A fitted model's guesses for real and hypothetical materials.

We ran an ML model of a dielectric-dependent hybrid+SOC on the Ba0.5Pb0.5HfO3/PbHf0.5Ti0.5O3 heterojunction on YScO3(001) (remark: this method failed a lab check) and found that its CBO (PbHf0.5Ti0.5O3 − Ba0.5Pb0.5HfO3) is -0.44 eV. When the In0.5625Al0.375Ga0.0625As/AlAs heterojunction on GaAs(001) is calculated with ML-HSE06+SOC (remark: this method failed a lab check), the CBO (AlAs − In0.5625Al0.375Ga0.0625As) is 0.18 eV. We ran ML-r2SCAN+rVV10 on a TaN(100) contact to BiOBr monolayer and found that its W_ad (unrelaxed) is 0.87 J/m^2. We ran ML-r2SCAN+rVV10 on K2AgAlSbAs (C2/m) and found that its estimated E_gap is 0.83 eV. We ran ML-r2SCAN meta-GGA on a (010)-oriented Ba2RuSF6 surface (Cc) (from the bulk band edges) and found that its ionization energy is 5.04 eV. When Pb3Sr3WO6(PO4)2 (P2/m) is calculated with ML-r2SCAN meta-GGA, the static dielectric constant ε_0 is 18.4. We ran ML-r2SCAN meta-GGA on a (001)-oriented AsTeSe4 surface (C2/m) and found that its surface energy γ is 0.09 J/m^2. We ran ML-r2SCAN+rVV10 with HSE06 band edges on monolayer phosphorene on TiN(100) (remark: this method failed a lab check) and found that its barrier height Φ_Bn is 0.11 eV.